Machine-learning estimates, not calculations

estimated r2SCAN+rVV10 gives hexagonal Tm(10-10) on TiO2(112) [I41/amd] (remark: this method failed a lab check: work of separation) a work of separation of 3.1 J/m².
estimated r2SCAN+rVV10 gives skutterudite CoSb3(110) on half-Heusler TmNiSb(110) a work of separation of 2.2 J/m².
estimated r2SCAN+rVV10 gives cubic CoSi2(110) on orthorhombic Zr2Se(110) a work of separation of 3.6 J/m².
estimated r2SCAN+rVV10 gives hexagonal SrPd5(0001) on hexagonal La10Si8O3(10-10) a work of separation of 3.7 J/m².
estimated r2SCAN+rVV10 predicts that ζ-Fe2N-type V2C(110) on B2 LiTl(100) has a work of separation of 2.6 J/m².
estimated r2SCAN+rVV10 gives tetragonal CuAl2(101) on orthorhombic CrB(111) a work of separation of 3.1 J/m².
estimated r2SCAN+rVV10 gives Pt3Sn(111) on top of scheelite-type SrMoO4(112) (remark: this method failed a lab check: a work of adhesion's change between two substrates) a work of separation of 0.7 J/m².
estimated r2SCAN+rVV10 gives cubic V3Sb(100) on cubic LaRh2(100) a work of separation of 3.9 J/m².
estimated r2SCAN+rVV10 predicts that tetragonal Co2B(101) on tetragonal LuVO4(110) (remark: this method failed a lab check: work of separation) has a work of separation of 1.2 J/m².
estimated r2SCAN+rVV10 predicts that P4/mbm Mo3B2(201) on Im-3m W(110) has a work of separation of 5.4 J/m².
estimated r2SCAN+rVV10 gives tetragonal CuGaS2(101) on β-ThCl4(101) a work of separation of 0.3 J/m².
estimated r2SCAN+rVV10 predicts that I4/mcm V5Si3(101) on I4/mcm W2B(211) has a work of separation of 5 J/m².
estimated r2SCAN+rVV10 predicts that orthorhombic NbB(001) on monoclinic SrBi2O4(100) (remark: this method failed a lab check: work of separation) has a work of separation of 1 J/m².
estimated r2SCAN+rVV10 predicts that Pm-3m PrCd(110) on Pm-3m TmTl(110) has a work of separation of 2 J/m².
estimated r2SCAN+rVV10 predicts that tetragonal TiAl(101) on face-centered cubic Au(110) has a work of separation of 3.2 J/m².
estimated r2SCAN+rVV10 predicts that CrB-type NiB(010) on orthorhombic perovskite SrNbO3(010) has a work of separation of 2.3 J/m².
estimated r2SCAN+rVV10 gives orthorhombic LaFeO3(110) on tetragonal MgF2(101) a work of separation of 1.1 J/m².
estimated r2SCAN+rVV10 gives cubic LaPb3(100) on tetragonal Ti5Se4(110) a work of separation of 1 J/m².
estimated r2SCAN+rVV10 predicts that cubic GaAs(111)B on A-Nd2O3(0001) has a work of separation of 0.9 J/m².
estimated r2SCAN+rVV10 gives V(110) on top of CrB-type VB(111) (remark: this method has passed no lab check, and failed one on pairs that react) a work of separation of 5.4 J/m².
estimated r2SCAN+rVV10 gives Pm-3n Nb3Au(100) on Pm-3n Nb3Sn(100) a work of separation of 4.8 J/m².
estimated r2SCAN+rVV10 gives hexagonal YCu5(0001) on SiO2(101) [I-42d] (remark: this method failed a lab check: work of separation) a work of separation of 2.6 J/m².
estimated r2SCAN+rVV10 gives tetragonal GeO2(100) on hexagonal GaS(0001) a work of separation of 0.2 J/m².
estimated r2SCAN+rVV10 gives cubic ZrMo2(110) on yellow TlI(010) (remark: this method failed a lab check: work of separation) a work of separation of 1.1 J/m².